Estimates, from a fitted model

In addition, the ML-estimated a-axis lattice constant of Ti3Si0.2Ge0.8C2 (P6_3/mmc, No. 194) is 0.3170 nm.
Keep in mind that the ML-estimated cell parameter a of Er2Si3N6 (R32) is 8.5 Å.